According to ML-r2SCAN+rVV10, P63/mmc Ti3SiC2(0001) on I4/mcm CuAl2(110) (remark: this method failed a lab check) has a separation work of 3.87 J m-2. According to ML-r2SCAN+rVV10, F-43m BAs(110) on P21/c LaVO4(010) (remark: this method failed a lab check) has a separation work of 0.81 J m-2.